formula & space group & case & theory & remark & result \\
\hline
Ti3Se4 (11-20) on a cubic LaAlO3 (110) substrate & - & - & ML-r2SCAN+rVV10 with HSE06 band edges & this method failed a lab check & Schottky barrier height for electrons 0.8 eV \\
InAsPo3 & R-3 & (10-17) surface & ML-r2SCAN+rVV10 & - & E_surf 0.3 J/m^2 \\
a-Co–B–P (65 at.% Co, 21 at.% B and 14 at.% P) & - & - & ML-DFT (r2SCAN) & a learned potential made the glass & density 7.7 g/cm3 \\
cesium manganese molybdenum oxide Cs4MnMo4O15 & P-3 & - & ML-r2SCAN+U & - & CBM effective mass 12 m_0 \\
indium vanadium oxide InVO4 & Cmcm & Sn_In defect & ML-r2SCAN with HSE06 band edges & further charges may be stable & (0/1-) charge transition level above the VBM 4.1 eV \\
CuSSb5 & C2 & - & ML-r2SCAN+U+rVV10 & - & bulk modulus B 38 GPa \\
Sn3In2Y6Po5I6 & C2/c & - & ML-r2SCAN+rVV10 & - & E_form -1.1 eV atom⁻¹ \\
Hf2Ge2O7 & C2/m & - & ML-r2SCAN, quasi-harmonic to first order & - & average linear CTE at 300 K (r2SCAN) 2 ppm/°C \\